Surrogate-model predictions

ML-HSE06 predicts that the nearest-neighbour configuration of one O atom in an interstitial position and Cr at an interstitial site in ferroelectric orthorhombic HfO2 has a binding energy of the complex formed via Cr_i(+1) + O_i(-2) → Cr_i–O_i(-1) of 0.75 eV.
ML-estimated HSE06 gives the nearest-neighbour configuration of the B-on-Al substitution and P substituting for N in wurtzite AlN [P63mc] a pair binding energy (B_Al(0) + P_N(+1) → B_Al–P_N(+1)) of 1.32 eV.
ML-HSE06 predicts that interstitial Fe paired with a N atom at an interstitial site in diamond (C) has a binding energy when E_F lies at mid-gap of 3 eV.
estimated HSE06 predicts that the Cu_C-F_C pair in 4H-SiC has a binding energy of the complex formed via Cu_C(-3) + F_C(+1) → Cu_C–F_C(-2) of 2.61 eV.
surrogate HSE06 gives the first-neighbour pair formed by one Li atom in an interstitial position and Ti occupying one Ge site in rutile GeO2 [P42/mnm] an association energy for Ti_Ge(0) + Li_i(+1) → Ti_Ge–Li_i(+1) of 0.07 eV.
estimated HSE06 gives the first-neighbour pair formed by one P atom in place of a host Ge atom and the Li_i defect in SiGe, ordered as zinc blende (the real alloy is random) a binding energy for all-neutral constituents of 0.18 eV.
ML-estimated HSE06 predicts that calcium on the indium site paired with a vacancy on the phosphorus site in zinc-blende InP has a binding energy (positive if they attract) (Ca_In(-1) + v_P(+3) → Ca_In–v_P(+2)) of 1.17 eV.
ML-predicted HSE06 predicts that a single Ca atom replacing Al in the first coordination shell of the Be_i defect in rhombohedral LaAlO3 has a binding energy associated with Ca_Al(0) + Be_i(+2) → Ca_Al–Be_i(+2) of 0.38 eV.